Values estimated by a neural network for possibly hypothetical materials.

With an ML model of a dielectric-dependent hybrid + SOC, we obtain for the interface of lead metastannate with Ba$_{0.5}$Sr$_{0.5}$ZrO$_{3}$ on a (001) SrZrO$_{3}$ substrate (remark: this method failed a lab check) a conduction band offset (Ba$_{0.5}$Sr$_{0.5}$ZrO$_{3}$ relative to PbSnO$_{3}$) of 1.69 eV.
With ML-DFT (r2SCAN), we obtain for CrAs2O6(SO4)2 in R-3 an estimated VBM–CBM gap of 0.50 eV.
Calculations on beryllium zirconium oxide (Be$_{2}$Zr$_{5}$O$_{12}$) in No. 2 with ML-DFT (r2SCAN) yield a static dielectric constant of 19.6.
With ML-DFT (r2SCAN), we obtain for a neutral tantalum vacancy in MnPt$_{9}$Ta$_{2}$ intermetallic in No. 123 (Ta-rich regime) an E$_{f}$ of 2.56 eV.
Calculations on a cubic iron(100) contact on cubic lithium sulfide (111) with ML-r2SCAN+rVV10 with HSE06 band edges (remark: this method failed a lab check) yield a Schottky barrier to the conduction band of 1.00 eV.
Calculations on hydrogen at an interstitial site in mercury zinc sulfide (Hg$_{3}$ZnS$_{4}$) in No. 215 (growth conditions most conducive to defect formation) with ML-r2SCAN+rVV10 with HSE06 band edges (remark: further charges may be stable) yield a defect formation energy at mid-gap of 0.65 eV.
Calculations on amorphous SiO2/HfO2 with an oxide layer of 75% Yb and 25% Zr with ML-DFT (r2SCAN) (remark: a learned potential made the glass; this method failed a lab check; the HfO2 is largely crystalline) yield a ΔVt of -0.199 V.
Calculations on tantalum niobium oxide (TaNb$_{7}$O$_{20}$) in No. 12 with ML-r2SCAN and r2SCAN+rVV10 yield an ε$_{∞}$ of 5.12.